Surrogate-model predictions

With ML-estimated DFT-HSE06, we obtain for the C_O-C_La associate in A-lanthanum(III) oxide a pair binding energy for (C_La–C_O)^- from C_La^+ + C_O^2- (energy cost of separating the pair) of 3.06 eV.